La₄TiIr₂Pd₂Pt₆ (space group P4/mmm) | ML-DFT-r2SCAN | density: 13.4 g/cm³
SnW₃(AsO₄)₆ (space group P1) | ML-r2SCAN+U | density: 5.02 g/cm³
Fr₃RbF₄ (space group Cmmm) | ML-DFT-r2SCAN | density: 6.03 g/cm³
MgZr₃O (space group Pm3̄m) | ML-DFT-r2SCAN | density: 5.78 g/cm³
K₂Nb₃Cl₉ (space group C2/m) | ML-r2SCAN+rVV10 | density: 3.14 g/cm³
YbMnGa₂ (space group Cmcm) | ML-DFT-r2SCAN | density: 8.21 g/cm³
InSnBr₂Cl (space group Imm2) | ML-r2SCAN+rVV10 | density: 4.54 g/cm³
V₃Ga₄AsO₁₆ (space group Cm) | ML-DFT-HSE06 | density: 4.65 g/cm³